Machine-learning estimates, not calculations

Within estimated r²SCAN+rVV10, the cubic YB12 (110)/γ-Sr2GeSe4 (010) interface (remark: this method failed a lab check: work of separation) is found to have a work of separation W_sep of 1.44 J/m^2.

Within estimated r²SCAN+rVV10, the cubic ZrRu (100)/cubic Ca (111) interface is found to have a work of separation W_sep of 2.94 J/m^2.

Within estimated r²SCAN+rVV10, the cubic LaSe (100)/tetragonal SnO2 (101) interface (remark: this method failed a lab check: work of separation) is found to have a work of separation W_sep of 3.13 J/m^2.

the Pb (111)–CoO-terminated delafossite-type PtCoO2 (01−11) interface was studied in estimated r²SCAN+rVV10 (remark: this method has passed no lab check, and failed one on pairs that react), where its work of separation W_sep equals 1.67 J/m^2.

Within estimated r²SCAN+rVV10, the orthorhombic perovskite GdGaO3 (001)/cubic perovskite SrMnO3 (110) interface is found to have a work of separation W_sep of 2.68 J/m^2.

P6/mmm ThNi2(0001) on P4/mmm FePt(101) was studied in estimated r²SCAN+rVV10, where its work of separation W_sep equals 3.7 J/m^2.

Within estimated r²SCAN+rVV10, R-3m Sb2Te2Se(0001) on C2/m AlNbO4(001) is found to have a work of separation W_sep of 0.26 J/m^2.

the P-Ti3AlC (100)/rutile-type RuO2 (100) interface was studied in estimated r²SCAN+rVV10, where its work of separation W_sep equals 5.39 J/m^2.

Within estimated r²SCAN+rVV10, the SnSe (010) [Cmcm]/tetragonal CdSnAs2 (100) interface is found to have a work of separation W_sep of 0.27 J/m^2.

P-3m1 SrZn2As2(10-11) on P4/nmm LaOCl(001) was studied in estimated r²SCAN+rVV10, where its work of separation W_sep equals 0.4 J/m^2.

Within estimated r²SCAN+rVV10, the hexagonal NbSe2 (0001)/hexagonal Sc5Ge3 (0001) interface is found to have a work of separation W_sep of 2.23 J/m^2.

Within estimated r²SCAN+rVV10, the tetragonal SrCu2O2 (100)/rhombohedral MoS2 (0001) interface is found to have a work of separation W_sep of 0.72 J/m^2.

Within estimated r²SCAN+rVV10, Pnma CuSbS2(001) on I-42m Cu2CdSnTe4(001) is found to have a work of separation W_sep of 0.47 J/m^2.

the cubic SrPd2 (100)/oP10-CrB4 (101) interface was studied in estimated r²SCAN+rVV10, where its work of separation W_sep equals 2.95 J/m^2.

Within estimated r²SCAN+rVV10, Y(0001) on Ta2Si(101) (CuAl2 structure) (remark: this method has passed no lab check, and failed one on pairs that react) is found to have a work of separation W_sep of 3.25 J/m^2.

Within estimated r²SCAN+rVV10, the tetragonal Zr3Te (110)/orthorhombic Bi2SiO5 (100) interface (remark: this method failed a lab check: work of separation) is found to have a work of separation W_sep of 4.96 J/m^2.

the 1T-PtTe2 (0001)/cubic PdCu3 (100) interface was studied in estimated r²SCAN+rVV10, where its work of separation W_sep equals 1.65 J/m^2.

Within estimated r²SCAN+rVV10, Pm-3m HoRh(110) on I-43d Cu15Si4(110) is found to have a work of separation W_sep of 3.14 J/m^2.

the hexagonal FeSn (10-10)/tetragonal AuI (001) interface was studied in estimated r²SCAN+rVV10 (remark: this method failed a lab check: work of separation), where its work of separation W_sep equals 0.47 J/m^2.

Within estimated r²SCAN+rVV10, the hexagonal PdTe (0001)/MgCu2-type YNi2 (110) interface is found to have a work of separation W_sep of 3.51 J/m^2.

F-43m TmNiSb(110) on F-43m InAs(110) was studied in estimated r²SCAN+rVV10, where its work of separation W_sep equals 1.85 J/m^2.

the cubic BaTe (100)/cubic AgCl (100) interface was studied in estimated r²SCAN+rVV10, where its work of separation W_sep equals 0.68 J/m^2.

Within estimated r²SCAN+rVV10, C2/m NbSb2(001) on Pnma Nb2C(100) is found to have a work of separation W_sep of 4.15 J/m^2.

Within estimated r²SCAN+rVV10, the monoclinic ZrTe3 (001)/orthorhombic V2B3 (111) interface is found to have a work of separation W_sep of 1.03 J/m^2.